Properties predicted by machine learning for materials that may not exist (not simulated directly).

formula, space group, functional, Drude plasma energy (maximum over directions) [eV]
Ni4Rh2Pt3, Amm2, ML-DFT-r2SCAN, 5.5
Pt2NiRh, I4/mcm, ML-DFT-r2SCAN, 6.5
Hf6Ta2Si2N7, P3121, ML-DFT-r2SCAN, 3.6
Ru6PtV, P4/mmm, ML-DFT-r2SCAN, 6.4